These notes report only estimates from a machine-learned model of what the named methods would give, not calculations or measurements. Some random noise has been added.

The estimated HSE06 number for the binding energy (drop in energy from two distant neutral defects to one neutral pair) of the nearest-neighbour pair of one Cu atom in place of a host Mo atom and Sb on the S sublattice in MoS2 (P63/mmc) is 0.9 eV.
According to estimated HSE06, the complex binding energy (sum of the two neutral formation energies minus that of the neutral pair) for a single Zn interstitial next to an extra Li atom between lattice sites in SnO (P4/nmm) equals 0.9 eV.
Result for Se substituting for O and a single Te atom replacing O in adjacent positions in the Al2O3 (C2/m) lattice, estimated HSE06 level, pairing energy (isolated neutral defects minus neutral pair, positive if bound): -1.7 eV.
The estimated HSE06 pair binding energy (neutral charge states, negative if unbound) for a single Pd interstitial next to an interstitial S atom in wurtzite GaN is 2.9 eV.
At the estimated HSE06 level, the pair binding energy (energy of the isolated neutral defects minus that of the neutral pair) for one Pd atom in an interstitial position in the first coordination shell of the Al_i defect in zinc-blende ZnS is about 1.7 eV.
The estimated HSE06 prediction for the pair binding energy (energy of the isolated neutral defects minus that of the neutral pair) of the nearest-neighbour pair of one Co atom in place of a host B atom and Bi on the B sublattice in zinc-blende BAs is 1.50 eV.
In estimated HSE06, the pair dissociation energy (energy needed to split the neutral pair into isolated neutral defects) associated with the first-neighbour pair formed by interstitial Sc and one Cd atom in place of a host Y atom in Y2O3 (Ia-3) is 6.02 eV.
If you need the binding energy for the nearest-neighbour configuration of the Ti interstitial and one W atom in an interstitial position in InP (remark: all defects neutral), estimated HSE06 gives 1.5 eV.
Here the defect-defect binding energy for one Pd atom in place of a host Sc atom and one P atom in place of a host Sc atom on neighbouring sites in bixbyite Sc2O3 (remark: all defects neutral) is given by estimated HSE06 as 1.40 eV.
The estimated HSE06 value of the binding energy (neutral pair relative to its separate neutral parts, positive if bound) for the nearest-neighbour pair of a single H interstitial and Cl on the C sublattice in 3C-SiC is about 1.5 eV.
In the estimated HSE06 description of a pair of adjacent defects in bulk 2H-MoS2 comprising a single C atom replacing Mo and substitutional F on the S site, the binding energy (neutral pair relative to its separate neutral parts, positive if bound) is 1.6 eV.
For the Cd-on-Be substitution and the Cr_Be substitutional defect side by side in BeO (P63mc), we find the estimated HSE06 complex binding energy (sum of the two neutral formation energies minus that of the neutral pair) to be 0.5 eV.
The estimated HSE06 value of the pairwise binding energy for the Au-on-Zn substitution adjacent to Sb substituting for Zn in ZnTe (F-43m) (remark: all defects neutral) is 2.1 eV.
In the case of the nearest-neighbour pair of N at an interstitial site and one Cl atom in an interstitial position in rock-salt MgO, the association energy (energy released on pairing, with all species neutral) from estimated HSE06 is 2.19 eV.
